Task: estimate the ML-DD-RSH-CAM result for an interstitial H atom in tetragonal Ga1 Ge1 Nb1 O6 (space group #82) (remark: further charges may be stable).
Answer: (+/0) thermodynamic transition level above the valence band edge 4.55 eV

Task: estimate the ML-HSE06 + SOC result for Si0.65625Ge0.34375/GaAs on Si0.75Ge0.25(001) (remark: this method failed a lab check).
Answer: conduction band offset E_c(GaAs) − E_c(Si0.65625Ge0.34375) 0.26 eV